Machine-learning estimates, not calculations

According to ML-DFT-HSE06, the Mn_i-Cu_i associate in ferroelectric orthorhombic HfO2 (remark: shallow levels aren't counted) has a transition level below conduction band (+1/0) of 1.88 eV.

According to surrogate DFT-HSE06, the S_O-Ca_Y associate in C-type Y2O3 (remark: shallow levels aren't counted) has a transition level above valence band (+3/+1) of 1.39 eV.

According to ML-estimated DFT-HSE06, the F_N-Br_N associate in wurtzite GaN has a binding energy (positive if they attract) (between neutral defects) of 0.9 eV.

At the ML-DFT-HSE06 level, the Vac_O-Br_O associate in bixbyite In2O3 shows a binding energy (positive if they attract) (Br_O(+1) + v_O(+1) + e⁻ → Br_O–v_O(+1)) of 0.2 eV.

At the surrogate DFT-HSE06 level, the Li_i-Vac_Al associate in 2H-AlN shows a binding energy (positive if they attract) (Fermi level at the valence band's top) of 0.44 eV.

According to estimated DFT-r2SCAN, Ca migration by the interstitial mechanism in ZrO2 (P42/nmc) (tetragonal, charge +2) has a migration barrier of 2.03 eV.

According to ML-predicted DFT-r2SCAN, Zn interstitial migration in diamond-cubic C (q = +1) has a migration barrier of 0.89 eV.

According to surrogate DFT-HSE06, the Be_i-Cu_Al associate in cubic AlAs (remark: shallow levels aren't counted) has a transition level above valence band (+1/0) of 0.1 eV.